- ordered Hf0.5Zr2.5Ge2 in #83, (2 1 1) slab: ML-DFT (r2SCAN) work function 3.8 eV
- NbSc4N3 in #166, (02-21) slab: ML-DFT (r2SCAN) work function 3.0 eV
- ZrNb2Te6 in P-31m, (0001) surface: ML-DFT (r2SCAN) work function 4.8 eV
- Ca12HfZr2Co2Cu3 in #127, (2 2 1) slab: ML-DFT (r2SCAN) work function 2.8 eV
- LaCu4In in #65, (0 1 0) slab: ML-DFT (r2SCAN) work function 3.6 eV
- La2FeAgN in #123, (1 1 0) slab: ML-DFT (r2SCAN) work function 2.6 eV
- Mn2Rh4SnAs in #123, (1 1 2) slab: ML-DFT (r2SCAN) work function 4.5 eV
- MoCoNi in #44, (1 0 0) slab: ML-DFT (r2SCAN) work function 4.8 eV
- TiTa2Pt in Ama2, (100) surface: ML-DFT (r2SCAN) work function 4.1 eV
- ScCoPdIn in #129, (1 1 0) slab: ML-DFT (r2SCAN) work function 4.1 eV
- Ru3Ga2 in #167, (01-12) slab: ML-DFT (r2SCAN) work function 4.7 eV
- Rh6SiGa5 in #65, (1 3 2) slab: ML-DFT (r2SCAN) work function 4.9 eV
- Hf2TaTe3 in P-3m1, (11-20) surface: ML-DFT (r2SCAN) work function 4.0 eV
- Y2PdGe in #11, (1 1 -2) slab: ML-DFT (r2SCAN) work function 3.7 eV
- MgCoAs2 in P4/mmm, (111) surface: ML-DFT (r2SCAN) work function 4.4 eV
- SrPt4Ge4 in #97, (3 1 0) slab: ML-DFT (r2SCAN) work function 4.0 eV